Estimates from a network trained on simulations for known or invented materials (not simulated directly):

Compound; Symmetry; Method; Remark; Result
β-Al1.5In0.5O3/β-Al0.25In0.25Ga1.5O3 on β-In0.25Ga1.75O3(010); -; an ML model of a dielectric-dependent hybrid+SOC; this method failed a lab check; electron barrier from the first layer into the second -0.82 eV
Fe6In2Al; C2/m; ML-DFT (r2SCAN); -; estimated band gap 0.00 eV